# Learned estimates of DFT results for real and hypothetical materials (not calculations)

compound; symmetry; functional; estimated bandgap [eV]
Pa2SCl8; C2/m; ML-hybrid DFT (HSE06); 2.68